Values estimated by a neural network for known or invented materials (not calculations)

[ML-r²SCAN] RuPdGa2 in Pmma: bulk modulus = 192 GPa